Neural-network predictions for known or invented materials.

| compound | functional | remark | work of separation [J/m2] |
|---|---|---|---|
| orthorhombic CuSbS2 (001)/cubic ZnSe (110) | ML-r²SCAN+rVV10 | this method failed a lab check | 0.38 |
| TiO2 (100) [P42/mnm]/hexagonal BeO (10-10) | ML-r²SCAN+rVV10 | this method failed a lab check | 0.91 |
| hexagonal Ru (10-11)/apatite Ca5P3O12F (0001) | ML-r²SCAN+rVV10 | this method failed a lab check | 0.80 |
| cubic KCl (110)/β-Mg2Si (110) | ML-r²SCAN+rVV10 | this method failed a lab check | 0.60 |
| cubic OsSi (100)/cuprite Cu2O (110), coincidence cell 2 | ML-r²SCAN+rVV10 | this method failed a lab check | 2.72 |
| cubic NaF (100)/orthorhombic FeSe2 (001) | ML-r²SCAN+rVV10 | this method failed a lab check | 0.27 |
| cubic YH2 (111)/hexagonal MoTe2 (0001), coincidence cell 2 | ML-r²SCAN+rVV10 | this method failed a lab check | 0.72 |
| orthorhombic CaSO4 (010)/orthorhombic NiGe (001) | ML-r²SCAN+rVV10 | this method failed a lab check | 0.45 |
| rhombohedral CaCN2 (01-12)/mullite-type Bi2Al4O9 (001) | ML-r²SCAN+rVV10 | this method failed a lab check | 0.54 |
| tetragonal AlInAs2 (001) [zincblende (100)]/monoclinic Li3TaO4 (001) | ML-r²SCAN+rVV10 | this method failed a lab check | 0.72 |
| β-Ta2N (10-10)/rutile IrO2 (110) | ML-r²SCAN+rVV10 | this method failed a lab check | 4.78 |
| orthorhombic Sb2S3 (100)/orthorhombic Pb2OClF (010) | ML-r²SCAN+rVV10 | this method failed a lab check | 0.24 |